Machine-learning estimates, not calculations

monoclinic HfO2, extra, interstitial F atom beside an extra, interstitial Co atom by estimated HSE06 (remark: shallow levels aren't counted) => +2/+1 ionization level above the VBM 1.65 eV
Al2O3 (R-3c), vacancy-mediated C diffusion, corundum, on O's site, paired with a vacancy of O, charge +2 by ML-r2SCAN => migration energy 2.62 eV
SiC (F-43m), interstitial P diffusion, 3C, charge 0 by ML-HSE06 => energy barrier for diffusion (excluding formation) 1.6 eV
Hf0.5Zr0.5O2 in hafnia's polar orthorhombic form, with Hf and Zr in alternate (001) planes, complex of Ti occupying one Hf site and the Mn-on-Zr substitution at nearest-neighbour separation by surrogate HSE06 => reaction energy gain for Mn_Zr(-3) + Ti_Hf(-1) → Mn_Zr–Ti_Hf(-4) -0.23 eV